Predictions of a model fitted to DFT for materials that may not exist (not calculations).

crystal & theory & remark & Vth change [V] \\
\hline
amorphous SiO2/HfO2 with an oxide layer of 50% Te and 50% Y & ML-r2SCAN & a learned potential made the glass; this method failed a lab check; the HfO2 is largely crystalline & -0.51 \\